Every entry in this file is a machine-learned estimate of what the listed functional would return, not a calculated or measured result. Some random noise has been added.

In the case of an interface between NbRh$_3$ and Si (001) containing the O_i defect (remark: an idealized interface), the interface segregation energy (lowest-energy interface site minus semiconductor bulk site) from surrogate r2SCAN is -1.23 eV.
Property: segregation energy (dopant energy at the best interface site minus that inside the semiconductor); system: a single N atom replacing Si at the Si (111) face beneath a layer of TaB$_2$ (remark: an idealized interface); surrogate r2SCAN value: about -2.7 eV.
We consider Fe$_3$Si (D03) on Si (111) with one Sb atom in place of a host Si atom at the interface (remark: an idealized interface), for which the surrogate r2SCAN interfacial segregation energy (energy at the preferred interface site, taking the semiconductor interior as zero) is -0.73 eV.
In the surrogate r2SCAN description of B at an interstitial site at an interface site in the V$_3$Si/Si (110) stack (remark: an idealized interface), the interfacial segregation energy (energy at the preferred interface site, taking the semiconductor interior as zero) is -4.5 eV.
Using surrogate r2SCAN, we find that the interface segregation energy (lowest-energy interface site minus semiconductor bulk site) for a single O interstitial at the interface of Gd (hcp) on Si (001) (remark: an idealized interface) is -1.9 eV.
Within the surrogate r2SCAN approximation, the segregation energy (final minus initial energy as the dopant leaves the semiconductor interior for the best interface site) for an interface between NiGe and Si (110) containing one Ta atom in an interstitial position (remark: an idealized interface) takes the value -2.1 eV.
The segregation energy (dopant energy at the best interface site minus that inside the semiconductor) that surrogate r2SCAN assigns to Ag at an interstitial site at the ErAu/Si (111) interface (remark: an idealized interface) is -1.8 eV.
Within the surrogate r2SCAN approximation, the bulk-to-interface segregation energy for the In-on-Ge substitution at the junction of Ti and Ge (110) (remark: an idealized interface) takes the value -0.9 eV.
With the surrogate r2SCAN functional, the segregation energy (negative when the best interface site is more stable than a site inside the semiconductor) for one Pt atom in an interstitial position at the buried interface of TaB$_2$ (AlB2 type)-covered Si (001) (remark: an idealized interface) works out to -2.3 eV.
Going by surrogate r2SCAN, the segregation energy per dopant atom for one N atom in an interstitial position where TaC meets Si (001) (remark: an idealized interface) should be about -2.00 eV.
For a system consisting of the Zn_Ge substitutional defect at the buried interface of Li (bcc)-covered Ge (001) (remark: an idealized interface), the surrogate r2SCAN bulk-to-interface transfer energy (dopant energy at the best interface site minus that in the semiconductor) is -1.3 eV.
What does surrogate r2SCAN give for the dopant segregation energy of an interface between Sn and Si (110) containing one Pt atom in an interstitial position (remark: an idealized interface)? about -2.2 eV.
We report the surrogate r2SCAN segregation energy (minimum dopant energy over interface sites minus its energy within the semiconductor) for the S_i defect at the interface of TaPt$_3$ on Si (110) (remark: an idealized interface) as -1.89 eV.
For substitutional Al at the interface of Hf$_2$Si (CuAl2 type) on SiGe (001) (remark: an idealized interface), surrogate r2SCAN gives the energy of segregation (dopant at the optimal interface site minus dopant in the semiconductor) as -0.7 eV.
